| Crystal | Space group | Case | Theory | Result |
|---|---|---|---|---|
| Bi2Te2S | R-3m | Bi and Te on each other's sites, charge: 0 | ML-r2SCAN+rVV10 | close anti-site pair energy 1.64 eV |
| C16H15BrN2OS2 | P-1 | - | ML-r2SCAN+rVV10 | effective hole mass 8.7 m_0 |
| K4NaTl3S12 | P-3 | - | ML-r2SCAN+rVV10 | predicted E_gap 1.22 eV |
| Cu2CoTeO6 | I2_12_12_1 | - | ML-r2SCAN+U | electron effective mass 2.9 m_0 |